# Properties predicted by machine learning

When Y substituting for Ba (Y_{Ba}) in TiBaF6 (R-3m, no. 166) is calculated with ML-HSE06 (remark: further charges may be stable), the transition level above valence band (+1/0) is 4.88 eV.

We ran ML-DD-RSH-CAM on La on Sr's site in SrBi2Ta2O9 (Cmc21) (remark: further charges may be stable) and found that its transition level above valence band (+1/0) is 4.61 eV.